These calculated values have been blurred a little, so none is exact

approximate HSE06 gives Ge_Si-C_i in Si an acceptor level (0/−) above E_v of 1.33 eV. approximate HSE06 gives Be_B-V_N in BN [F-43m, #216] an acceptor level (0/−) above E_v of 5.31 eV. approximate HSE06 predicts that Si_In-Ti_In in c-In2O3 has a triple donor level (3+/2+) above E_v of 0.41 eV. approximate HSE06 gives Al_La-Si_La in hexagonal La2O3 [P-3m1, #164] a transition level (+/−) above E_v of 4.69 eV. approximate HSE06 gives Sc_Hf-Si_Hf in ordered Hf0.5Zr0.5O2 [Pc, #7] (ordered alloy) (remark: some electrons of Sc_Hf–Si_Hf(-2) may be the host's own) a double acceptor level (−/2−) above E_v of 5.22 eV. approximate HSE06 predicts that B on Si's site in 3C-SiC [F-43m] has an acceptor level (0/−) above E_v of 0.03 eV. approximate HSE06 predicts that O_N-O_N in AlN has a transition level (2+/0) above E_v of 4.17 eV. approximate HSE06 predicts that C_O-N_O in alpha-quartz SiO2 (remark: C_O–N_O(+3) may not be converged; the host may rearrange around C_O–N_O(+3)) has a transition level (3+/+) above E_v of 1.55 eV.